ML estimates for known or invented materials (not calculations).

When Cu3Au(111) on LiCl(001) (rock salt structure) is calculated with ML-r2SCAN+rVV10 with HSE06 band edges, the n-type Schottky barrier is 4.24 eV.

We ran ML-r2SCAN+rVV10 with HSE06 band edges on Ni (111)/SnO (001) and found that its n-type Schottky barrier is -0.21 eV.

We ran ML-r2SCAN+rVV10 with HSE06 band edges on Ir(001) on NaCl(001) (rock salt structure) and found that its n-type Schottky barrier is 3.17 eV.

We ran ML-r2SCAN+rVV10 with HSE06 band edges on Cd (0001)/Na2O (111) and found that its n-type Schottky barrier is 1.74 eV.

We ran ML-r2SCAN+rVV10 with HSE06 band edges on Zn (0001)/corundum-type In2O3 (0001) and found that its n-type Schottky barrier is -0.38 eV.

When Sn (100)/Ti-terminated CaTiO3 (010) is calculated with ML-r2SCAN+rVV10 with HSE06 band edges, the n-type Schottky barrier is 0.35 eV.

We ran ML-r2SCAN+rVV10 with HSE06 band edges on Ba (110)/LaScO3 (100) and found that its n-type Schottky barrier is 1.26 eV.

When Y (0001)/MgTiO3 (10−14) is calculated with ML-r2SCAN+rVV10 with HSE06 band edges, the n-type Schottky barrier is 0.69 eV.

When Pd(001) on HfO2(001) (baddeleyite structure) is calculated with ML-r2SCAN+rVV10 with HSE06 band edges, the n-type Schottky barrier is 2.27 eV.

When Y(0001) on Sn-ended CaSnO3(010) (orthorhombic perovskite structure) is calculated with ML-r2SCAN+rVV10 with HSE06 band edges, the n-type Schottky barrier is 0.30 eV.

We ran ML-r2SCAN+rVV10 with HSE06 band edges on CuZn (110)/KBr (001) and found that its n-type Schottky barrier is 2.96 eV.

We ran ML-r2SCAN+rVV10 with HSE06 band edges on Re (0001)/Si2N2O (010) and found that its n-type Schottky barrier is 4.10 eV.

When K (110)/baddeleyite-type HfO2 (001) is calculated with ML-r2SCAN+rVV10 with HSE06 band edges, the n-type Schottky barrier is 0.80 eV.

When Ag (111)/PbWO4 (101) is calculated with ML-r2SCAN+rVV10 with HSE06 band edges, the n-type Schottky barrier is 1.95 eV.

When Zn(0001) on Zr-ended CaZrO3(010) (orthorhombic perovskite structure) is calculated with ML-r2SCAN+rVV10 with HSE06 band edges, the n-type Schottky barrier is 2.07 eV.

When Au(111) on TiO2-ended SrTiO3(001) (cubic perovskite structure) is calculated with ML-r2SCAN+rVV10 with HSE06 band edges, the n-type Schottky barrier is 0.87 eV.